1. InAg₆Se₂O₂F₉ (space group P2₁/m), T = 300 K: ML-DFT-r2SCAN lattice contribution to the thermal conductivity 0.74 W/(m·K)
2. Ag2ZnSiO4 (space group Pc): ML-DFT-r2SCAN e⁻ polaron binding energy 71 meV
3. ScNiAl₄ (space group Cmcm): ML-DFT-r2SCAN product of resistivity and electron mean free path along the most favourable axis 12.2 ×10⁻¹⁶ Ω m²
4. YBi3O9 (space group P-31m): ML-DFT-r2SCAN phonon free energy at 100 K 57.9 meV/atom
5. Mn₅AlSn (space group I4/mcm): ML-DFT-r2SCAN ρλ 19.8 ×10⁻¹⁶ Ω m²
6. C₁₀H₁₃NO₅Mo (space group P1̄): ML-r2SCAN+rVV10 predicted min. direct gap 2.43 eV
7. AgRh₄Pd (space group F4̄3m): ML-DFT-r2SCAN luminous transmittance of a 10 nm thick film 16.1 %
8. Er₅Hg₂Te₂ (space group Cmce): ML-r2SCAN+rVV10 cohesive energy 4.30 eV/atom